amorphous strontium silicon scandium oxynitride (Si/(Sr+Si+Sc) = 0.39, Sc/(Sr+Si+Sc) = 0.1, N/(N+O) = 0.07) | ML-r2SCAN (remark: a learned potential made the glass) | ΔE_form -3.1 eV/atom
Ba-Si glass (20 at.% Si, balance Ba) | ML-r2SCAN (remark: a learned potential made the glass) | per-atom formation energy -0.2 eV/atom
YFeO3 in Pnma | ML-r2SCAN+U and HSE06 | electronic contribution to the dielectric constant 5.0
Sr3NbN3 in Cmcm, N vacancy defect | ML-DD-RSH-CAM (remark: further charges may be stable) | (+1/0) donor level above the valence band 1.4 eV